Machine-learning estimates for materials that may not exist (not simulated directly):

- amorphous AlAsSe (atomic ratio Al:As:Se = 24:40:36): ML-r²SCAN+rVV10 (remark: a learned potential made the glass) mass density (ρ) 4.22 g/cm^3
- DyWN₃ (No. 161): ML-DFT-HSE06 ε_∞ 9.6
- ScHfIn (111) surface (No. 107): ML-DFT-r2SCAN E_vac − E_F 3.86 eV
- AgBiS2 (R-3m), N on S's site: ML-r²SCAN with HSE06 band edges (remark: further charges may be stable) trap level E_t − E_v (0/-) 0.00 eV
- Sb₂O₂Cl₆ (No. 14): ML-r²SCAN+rVV10 conduction-band effective mass 0.88 m_e
- Li₃AlCu₂O₆ (No. 2): ML-r²SCAN+U enthalpy of formation -1.82 eV/atom
- Ba₂GaSbO₆ (110) surface (No. 225): ML-DFT-r2SCAN surface energy 1.22 J/m2
- Ca₄IrPd (311) surface (No. 15): ML-DFT-r2SCAN E_vac − E_F 2.79 eV
- Tl5H4AgN2O6Br (P21/c): ML-r²SCAN+rVV10 hole effective mass 2.75 m_e
- LaCaAg (010) surface (No. 14): ML-DFT-r2SCAN E_vac − E_F 2.84 eV
- CaY₃Zn₂Sn₂P₂ (101̄7) surface (No. 166): ML-DFT-r2SCAN E_vac − E_F 3.71 eV
- SrSn₈ (No. 10): ML-DFT-r2SCAN enthalpy of formation -0.12 eV/atom